# Output of a DFT surrogate for materials that may not exist (not first-principles results)

compound	space group	theory	index of refraction at 589 nm
Li6GeO4Br2	F-43m	ML-r2SCAN shifted to the HSE06 gap	1.71
Rb3PO3Se	R3c	ML-r2SCAN shifted to the HSE06 gap	1.72
Sc2Co(SO4)2(TeO3)2	P-1	ML-r2SCAN+U shifted to the HSE06 gap	1.84
LaAlH6	P3	ML-r2SCAN shifted to the HSE06 gap	2.31
Al2ZnNiPdO8	P3	ML-r2SCAN+U	2.93
O8H11N5	I41/acd	ML-r2SCAN+rVV10 shifted to the HSE06 gap	1.61
Ba9Sr6Sn5O20	Pm-3m	ML-r2SCAN+rVV10 shifted to the HSE06 gap	2.37
K3AlS3	C2/m	ML-r2SCAN+rVV10 shifted to the HSE06 gap	1.89
CdZn4Se5	P3m1	ML-r2SCAN+rVV10 shifted to the HSE06 gap	2.67
CsCaAtH2	Pc	ML-r2SCAN+rVV10 shifted to the HSE06 gap	1.95
NH4MgAsO4	P-1	ML-r2SCAN shifted to the HSE06 gap	1.65
RbYO2	R-3m	ML-r2SCAN shifted to the HSE06 gap	1.85
CaMnF4	I-4m2	ML-r2SCAN shifted to the HSE06 gap	1.46
S4H4Mo2Cl2O6	Pbca	ML-r2SCAN+rVV10 shifted to the HSE06 gap	2.15
Cs3Rb4Na8Tl9I24	C2/m	ML-r2SCAN+rVV10 shifted to the HSE06 gap	2.10
BeO6	I-42d	ML-r2SCAN shifted to the HSE06 gap	1.71
C10H14N2O3	P-1	ML-r2SCAN+rVV10 shifted to the HSE06 gap	1.75
C12H30N2O14	P-1	ML-r2SCAN+rVV10 shifted to the HSE06 gap	1.58
NaCa5Br12	C2/m	ML-r2SCAN+U+rVV10 shifted to the HSE06 gap	1.85
C9H7NO2	P21	ML-r2SCAN+rVV10 shifted to the HSE06 gap	1.91
Fr3YNb2O8	P-3m1	ML-r2SCAN shifted to the HSE06 gap	1.88
Mn4Nb2O9	Pmm2	ML-r2SCAN+U shifted to the HSE06 gap	2.24
Ca5N2S2	C2/m	ML-r2SCAN+rVV10 shifted to the HSE06 gap	2.41
YAs(SeO3)4	P21/c	ML-r2SCAN+U shifted to the HSE06 gap	1.90